According to ML-r²SCAN, tetragonal Au4Pd3Fe2Al2Li(112) surface (P4/nbm, #125) has a γ_surf of 1.26 J/m^2. According to ML-r²SCAN+rVV10, the (01-15) surface of Sr3La3ScTe8 (R-3m) has a γ_surf of 0.53 J/m^2. According to ML-r²SCAN, tetragonal BiGaNi2Hf2(110) surface (I-42d, #122) has a γ_surf of 1.86 J/m^2. At the ML-r²SCAN+rVV10 level, tetragonal SnSc4Te3(411) surface (I4/mmm, #139) shows a γ_surf of 0.71 J/m^2.